Surrogate-model predictions

Formula & Method & Remark & Work per unit area to separate the interface into two free surfaces [J m⁻²] \\
\hline
tetragonal Ba$_{2}$ZnN$_{2}$(110) covered by tetragonal CrO$_{2}$(100) & ML-r2SCAN+rVV10 & this method failed a lab check: work of separation & 1.33 \\
cubic CoGa(110) covered by rhombohedral Bi(0001) & ML-r2SCAN+rVV10 & - & 1.17 \\
R-3m TlBiTe2(01-12) on C2/m MgMoO4(110) & ML-r2SCAN+rVV10 & - & 0.22 \\
rock-salt MgO(100) covered by A15 Nb$_{3}$Te(110) & ML-r2SCAN+rVV10 & this method failed a lab check: work of separation & 1.41 \\
delafossite CuCrO$_{2}$(1$\bar{1}$02) covered by tetragonal MgF$_{2}$(100) & ML-r2SCAN+rVV10 & - & 0.89 \\
CsCl-type LiTl(110) covered by γ′-Cu$_{3}$Al(100) & ML-r2SCAN+rVV10 & - & 1.73 \\
hexagonal WC(10$\bar{1}$0) covered by β-Mo$_{2}$N(101) & ML-r2SCAN+rVV10 & - & 5.44 \\
I41/amd HfSiO4(100) on F-43m GaSb(110) & ML-r2SCAN+rVV10 & - & 0.75 \\